# ML estimates for possibly hypothetical materials

At the ML-r2SCAN+rVV10 level, Cu<sub>2</sub>PtTe<sub>6</sub> (space group P-31m) shows a C12 of 53 GPa.